Approximate values from a learned model for materials that may not exist (not simulated directly)

Formula & Space group & Case & Method & Remark & Result \\
\hline
monoclinic scandium pyrosilicate & C2/m, monoclinic & Al-for-Si substitution (Al_Si), growth conditions giving the lowest defect formation energy & ML-r2SCAN with HSE06 band edges & further charges may be stable & ΔH_f (E_F = E_VBM + E_g/2) 0.25 eV \\
tetragonal rubidium thallium zinc fluoride RbTl2Zn2F7 & I4/mmm, tetragonal & Na interstitial (Na_i), growth conditions giving the lowest defect formation energy & ML-r2SCAN with HSE06 band edges & further charges may be stable & ΔH_f (E_F = E_VBM + E_g/2) 1.27 eV \\
orthorhombic GdAl(BO3)2 & Ibam, orthorhombic & Gd vacancy (V_Gd), growth conditions giving the lowest defect formation energy & ML-r2SCAN with HSE06 band edges & further charges may be stable & ΔH_f (E_F = E_VBM + E_g/2) 1.68 eV \\
Ag2CdSnTe3S & Cm & Cd vacancy, in the growth that favours it most & ML-r2SCAN+rVV10 with HSE06 band edges & further charges may be stable & ΔH_f (E_F = E_VBM + E_g/2) 1.04 eV \\
tetragonal CuGa3As2Se2 & P-4m2, tetragonal & C-for-As substitution (C_As), growth conditions giving the lowest defect formation energy & ML-r2SCAN with HSE06 band edges & further charges may be stable & ΔH_f (E_F = E_VBM + E_g/2) 1.69 eV \\
orthorhombic Sc2PoS2 & Immm, orthorhombic & native Po interstitial (Po_i), growth conditions giving the lowest defect formation energy & ML-r2SCAN+rVV10 with HSE06 band edges & further charges may be stable & ΔH_f (E_F = E_VBM + E_g/2) 1.21 eV \\
Rb6In2NHS5 & P1 & interstitial N, in the growth that favours it most & ML-r2SCAN with HSE06 band edges & further charges may be stable & ΔH_f (E_F = E_VBM + E_g/2) 2.85 eV \\
tetragonal Zr3SiO8 & I-42m, tetragonal & N-for-O substitution (N_O), growth conditions giving the lowest defect formation energy & ML-r2SCAN with HSE06 band edges & further charges may be stable & ΔH_f (E_F = E_VBM + E_g/2) 1.40 eV \\
orthorhombic lead hafnium sulfide PbHfS3 & Cmcm, orthorhombic & S vacancy (V_S), growth conditions giving the lowest defect formation energy & ML-r2SCAN with HSE06 band edges & further charges may be stable & ΔH_f (E_F = E_VBM + E_g/2) 0.80 eV \\
monoclinic Be2GeSiAs4 & P2_1, monoclinic & H interstitial (H_i) & an ML model of the study of a defect (r2SCAN+rVV10, against HSE06's band edges) & further charges may be stable & mid-gap defect formation energy in the most favourable chemical-potential limit 2.03 eV \\
monoclinic barium yttrium oxide Ba2Y2O5 & C2/m, monoclinic & Mg interstitial (Mg_i) & an ML model of the study of a defect (r2SCAN, against HSE06's band edges) & further charges may be stable & mid-gap defect formation energy in the most favourable chemical-potential limit -0.54 eV \\
LiBaScF6 & P-31c & Li vacancy, in the growth that favours it most & ML-r2SCAN with HSE06 band edges & further charges may be stable & ΔH_f (E_F = E_VBM + E_g/2) -1.08 eV \\
hexagonal lanthanum copper tin selenide La3CuSnSe7 & P6_3, hexagonal & Ga-for-Sn substitution (Ga_Sn), growth conditions giving the lowest defect formation energy & ML-r2SCAN+rVV10 with HSE06 band edges & further charges may be stable & ΔH_f (E_F = E_VBM + E_g/2) -0.31 eV \\
tetragonal lithium zinc aluminum telluride LiZn2AlTe4 & I-42m, tetragonal & Ge-for-Te substitution (Ge_Te) & an ML model of the study of a defect (r2SCAN, against HSE06's band edges) & further charges may be stable & mid-gap defect formation energy in the most favourable chemical-potential limit 1.96 eV \\
cubic barium monoselenide & Fm-3m, cubic & F-for-Se substitution (F_Se), growth conditions giving the lowest defect formation energy & ML-r2SCAN+rVV10 with HSE06 band edges & further charges may be stable & ΔH_f (E_F = E_VBM + E_g/2) -0.40 eV \\
orthorhombic lithium aluminum hexafluoride & - & O-for-F substitution (O_F), growth conditions giving the lowest defect formation energy & ML-r2SCAN with HSE06 band edges & further charges may be stable & ΔH_f (E_F = E_VBM + E_g/2) 1.01 eV \\
ZnGeSe3 & C222 & Ho on Zn's site, in the growth that favours it most & ML-r2SCAN with HSE06 band edges & further charges may be stable & ΔH_f (E_F = E_VBM + E_g/2) 1.60 eV \\
tetragonal magnesium zinc sulfide MgZnS2 & I-42d, tetragonal & native Zn interstitial (Zn_i), growth conditions giving the lowest defect formation energy & ML-r2SCAN with HSE06 band edges & further charges may be stable & ΔH_f (E_F = E_VBM + E_g/2) 1.84 eV \\
trigonal yttrium copper telluride YCuTe2 & P-3m1, trigonal & native Te interstitial (Te_i) & an ML model of the study of a defect (r2SCAN+rVV10, against HSE06's band edges) & further charges may be stable & mid-gap defect formation energy in the most favourable chemical-potential limit 2.51 eV \\
orthorhombic mercury cadmium selenide Hg3CdSe4 & Pmn2_1, orthorhombic & Ag interstitial (Ag_i) & an ML model of the study of a defect (r2SCAN, against HSE06's band edges) & further charges may be stable & mid-gap defect formation energy in the most favourable chemical-potential limit -0.02 eV \\
hexagonal indium aluminum sulfide InAlS3 & P6_1, hexagonal & Be-for-Al substitution (Be_Al) & an ML model of the study of a defect (r2SCAN, against HSE06's band edges, with one trapped carrier's self-interaction removed) & further charges may be stable & mid-gap defect formation energy in the most favourable chemical-potential limit 0.59 eV \\
BiRhS & P213 & P on S's site, in the growth that favours it most & ML-r2SCAN with HSE06 band edges & further charges may be stable & ΔH_f (E_F = E_VBM + E_g/2) 1.02 eV \\
monoclinic Cu2ZnSiTe2S2 & C2, monoclinic & Mg-for-Cu substitution (Mg_Cu) & an ML model of the study of a defect (r2SCAN, against HSE06's band edges) & further charges may be stable & mid-gap defect formation energy in the most favourable chemical-potential limit 1.24 eV \\
triclinic hafnium titanium oxide HfTi3O8 & P-1, triclinic & Nb-for-Hf substitution (Nb_Hf), growth conditions giving the lowest defect formation energy & ML-r2SCAN with HSE06 band edges & further charges may be stable & ΔH_f (E_F = E_VBM + E_g/2) -0.37 eV \\
TbPO4 & I41/amd & Ag on Tb's site, in the growth that favours it most & ML-r2SCAN with HSE06 band edges & further charges may be stable & ΔH_f (E_F = E_VBM + E_g/2) -0.04 eV \\
monoclinic CuAl3TeS4 & C2, monoclinic & Ca-for-Cu substitution (Ca_Cu) & an ML model of the study of a defect (r2SCAN+rVV10, against HSE06's band edges) & further charges may be stable & mid-gap defect formation energy in the most favourable chemical-potential limit 1.68 eV \\
orthorhombic lithium triniobate & Cmcm, orthorhombic & Mg-for-Li substitution (Mg_Li), growth conditions giving the lowest defect formation energy & ML-r2SCAN with HSE06 band edges & further charges may be stable & ΔH_f (E_F = E_VBM + E_g/2) -1.20 eV \\
cubic Mg8SbAs7 & F-43m, cubic & Co-for-Mg substitution (Co_Mg), growth conditions giving the lowest defect formation energy & ML-r2SCAN with HSE06 band edges & further charges may be stable & ΔH_f (E_F = E_VBM + E_g/2) 1.13 eV \\
monoclinic lanthanum erbium sulfide LaErS3 & P2_1/m, monoclinic & H interstitial (H_i) & an ML model of the study of a defect (r2SCAN, against HSE06's band edges) & further charges may be stable & mid-gap defect formation energy in the most favourable chemical-potential limit 0.70 eV \\
AgYAl2O4 & P-6m2 & Y vacancy, in the growth that favours it most & ML-r2SCAN with HSE06 band edges & further charges may be stable & ΔH_f (E_F = E_VBM + E_g/2) 1.82 eV \\
rhombohedral TiSnSi2Se6 & R3, rhombohedral & Si vacancy (V_Si), growth conditions giving the lowest defect formation energy & ML-r2SCAN+rVV10 with HSE06 band edges & further charges may be stable & ΔH_f (E_F = E_VBM + E_g/2) 0.90 eV \\
Tm2Ti2O7 & Fd-3m & V on Ti's site, in the growth that favours it most & ML-r2SCAN with HSE06 band edges & further charges may be stable & ΔH_f (E_F = E_VBM + E_g/2) -0.01 eV \\